Output of a DFT surrogate for materials that may not exist (not first-principles results)

Task: estimate the ML-r2SCAN on a learned potential's paths result for Ba vacancy diffusion in Ba2GaEuZn6 (Fm-3m) (path: the easiest).
Answer: activation energy for migration 0.94 eV

Q: What does ML-r2SCAN on a learned potential's paths give for interstitial Pd (Pd_{i}) diffusion in MnAl3Os2Pd6 (P-4m2) (path: the easiest)?
A: The activation energy for migration is 0.40 eV.